Estimates, from a fitted model

Table. ML-estimated lattice part of the thermal conductivity [W/mK].
W3Ga: 19
GeP7S3: 5.1
Sr5Si2Sb6: 1.1
NiTm6Sb2: 3.2
Mn3Y3As4: 4.0
GeFe3SbTe7 (P-3m1): 1.1
Fe1.6Os2.4Sb12.07Yb0.94 (Im-3): 1.3
RuSb2Tb: 2.9
PdPtIn6 (#204): 1.0
RuGe0.9Sb2Te0.1: 2.1
MgAs2Se4: 1.6
ZrGeOs2: 9
Mg2P0.72Ir2Os3B2: 7.1
Ag4Sc2SrAs4: 1.4
RuFe3: 22
CuAs2: 2.3
Cu6GaMn3ScS15: 3.5
Zr5BaAs3: 5.6
AlAsN: 20
Cu1.92S0.018O0.882N0.18: 2.0
MgZn4S5 (#156): 14
FeLu2O4: 5.2
TiSeO: 3.8
AgGdO2: 10
AlI: 2.3
RhSn4Mg: 1.7
SnCrTe3: 1.5
AgIn0.75Al0.25Te2: 0.9
Ba3Yb2P4O16: 2.2
Cu2Cd2Yb: 2.4
AsFe0.9Ir0.1Sc: 5.1
LaZnNi2: 3.5